crystal  method  remark  electron injection barrier [eV]
Mo5Si3 on CdTe(110)  ML-r²SCAN with HSE06 band edges  this method failed a lab check  0.07
YAs contact to ZnO(000$\bar{1}$)  ML-r²SCAN with HSE06 band edges  this method failed a lab check  0.32